Source of all values: a machine-learned model estimating the named method's output, not calculations or measurements. Some random noise has been added.

The ML-predicted r2SCAN functional places the segregation energy per dopant atom for an extra H atom between lattice sites at an interface site in the Bi (arsenic type)/Ge(111) stack (remark: an idealized interface) at -0.7 eV.
The ML-predicted r2SCAN prediction for the segregation energy per dopant atom of substitutional In on the Si site at the interface that SiGe(110) forms with TiCu2Al (relaxed from COD 1541231) (remark: an idealized interface) is -1.21 eV.
Applied to interstitial Fe where Re (hcp) meets SiGe(001) (remark: an idealized interface), ML-predicted r2SCAN gives the interface segregation energy (lowest-energy interface site minus semiconductor bulk site) as -2.5 eV.
With ML-predicted r2SCAN, the minimum segregation energy (interface minus semiconductor interior, at the most favourable site) for P on a host lattice site at the interface between GdSi and SiGe(110) (remark: an idealized interface) is -1.34 eV.
Our ML-predicted r2SCAN estimate of the segregation energy per atom (most stable interface position minus a position inside the semiconductor) for the BaGe6/Si(001) heterointerface hosting S occupying one Si site (remark: an idealized interface) is -3.7 eV.
Next is Al occupying one Si site at the buried interface of Pt3Sn (relaxed from COD 1523555)-covered Si(001) (remark: an idealized interface), where ML-predicted r2SCAN puts the segregation energy (energy change on moving the dopant from inside the semiconductor to its most stable interface site) at -1.72 eV.
System: an interface between Zr5Pb3 (relaxed from COD 1522609) and Si(001) containing the As_Si substitutional defect (remark: an idealized interface); functional: ML-predicted r2SCAN; segregation energy (minimum dopant energy over interface sites minus its energy within the semiconductor): -1.42 eV.
Applied to a single C atom replacing Si at the interface that Si(001) forms with Lu5Si3 (remark: an idealized interface), ML-predicted r2SCAN gives the interface segregation energy (lowest-energy interface site minus semiconductor bulk site) as about -1.2 eV.
ML-predicted r2SCAN puts the interfacial segregation energy (energy at the preferred interface site, taking the semiconductor interior as zero) for the PdGa/Si(110) interface with vanadium at an interstitial site (remark: an idealized interface) at about -1.47 eV.
The ML-predicted r2SCAN prediction for the interfacial segregation energy (energy at the preferred interface site, taking the semiconductor interior as zero) of Mg on the Si sublattice at the Ru2Si/SiGe(110) interface (remark: an idealized interface) is -2.2 eV.
Entry for one Ta atom in an interstitial position at the Si(001) face beneath a layer of Sc0.8Y0.2O1.5 (remark: an idealized interface; a learned potential made the glass): ML-predicted r2SCAN energy of segregation (dopant at the optimal interface site minus dopant in the semiconductor) = 0.07 eV.
Question: For Cr at an interstitial site at the interface between YPd3 and Ge(001) (remark: an idealized interface), what is the interfacial segregation energy in ML-predicted r2SCAN? Answer: about -1.4 eV.
Within ML-predicted r2SCAN, the segregation energy (energy change on moving the dopant from inside the semiconductor to its most stable interface site) for Al at a site normally held by Si at the interface of NbNi3 (relaxed from COD 1522733) on Si(001) (remark: an idealized interface) comes to about -1.3 eV.
The ML-predicted r2SCAN functional places the energy of segregation (dopant at the optimal interface site minus dopant in the semiconductor) for the Zr2Si/Si(111) interface with an interstitial Co atom (remark: an idealized interface) at -1.9 eV.
For reference, the ML-predicted r2SCAN interface segregation energy (lowest-energy interface site minus semiconductor bulk site) for a single W interstitial at the Nb5Si3/SiGe(001) interface (remark: an idealized interface) is -2.78 eV.
The segregation energy (negative when the best interface site is more stable than a site inside the semiconductor) that ML-predicted r2SCAN assigns to Zn on the Si sublattice sitting between the Ca5Ge3 film and the Si(001) surface (remark: an idealized interface) is -1.9 eV.
